Estimates, from a fitted model

Columns: ML-estimated band gap [eV]; ML-estimated volume per atom [Å³]; ML-estimated Young's modulus [gigapascals]; ML-estimated melting temperature [kelvin]
CuBiYO4: 1.58, 13.49, 121, 1567
InAg$_{1.75}$Sb$_{5.75}$O$_{0.08}$Se$_{10.92}$: 0.92, 26.1, 36.7, 815
Er0.3Tm1.7Si2O7: 7.00, 12.54, 181, 2110
CsMgSbSe$_{3}$: 1.83, 31.8, 27.1, 968
GeFeSe3Hg: 1.17, 24.2, 44.7, 938
SrZnBr4: 5.20, 31.3, 25.7, 814
Nd$_{2}$O$_{2.82}$S$_{0.18}$: 4.50, 16.47, 144, 2317
CeSc$_{0.85}$Nb$_{0.15}$O$_{3}$: 2.77, 13.06, 200, 2461
AgAl$_{0.15}$Ga$_{0.85}$O$_{2}$: 2.60, 12.19, 132, 1556
LiBiSO: 1.39, 17.33, 69, 1080
Sr$_{0.25}$Ba$_{1.75}$PdO$_{2}$Cl$_{2}$: 1.39, 20.6, 79, 1340
Ba$_{3}$FeS$_{4}$F: 1.48, 25.4, 60, 1552
Hf$_{6}$Fe$_{2}$GeO$_{7}$N$_{6}$: 1.91, 11.41, 228, 2028
Sn2SbS2Cl3: 2.00, 26.9, 30.3, 638
Ca$_{3}$Al$_{2}$F$_{12}$: 11.49, 12.73, 99, 1279
AgF$_{0.08}$Cl$_{0.92}$: 3.12, 21.2, 19.6, 684
Li$_{0.99}$Ag$_{0.01}$GdTe$_{4}$: 0.65, 29.0, 48.4, 1208
MgIn$_{2}$Te$_{4}$: 1.56, 34.4, 33.8, 1057
NaTa$_{3}$(TeO$_{6}$)$_{2}$: 4.09, 13.96, 114, 1450
Mg$_{2}$AgGa$_{0.25}$Sc$_{0.75}$Te$_{4}$: 1.52, 30.6, 36.9, 1233
K$_{2}$TlCeCl$_{6}$: 3.25, 32.9, 22.1, 882
AgGa$_{0.64}$In$_{0.36}$Se$_{2}$: 1.58, 25.4, 44.1, 1120
In$_{2}$PAgSe$_{2}$: 1.16, 26.6, 50, 1162
AlAsSe4: 1.82, 27.1, 27.1, 874
SnSe0.95S0.05: 0.87, 26.6, 45.5, 1030
Cs1.8K0.2LiGdBr6: 4.92, 34.7, 21.0, 933
AgBiSeBr$_{2}$: 1.30, 27.8, 31.9, 767
Al$_{0.64}$Ga$_{0.23}$Ag$_{0.0026}$In$_{0.1274}$N: 4.10, 11.25, 268, 2175
GdCuOSe: 2.56, 16.81, 94, 1756
AgZnSeF: 2.12, 16.92, 57, 1081
K$_{3}$MoClO$_{4}$: 4.65, 20.6, 31.1, 1041
GaPS3O: 3.98, 21.4, 41.0, 960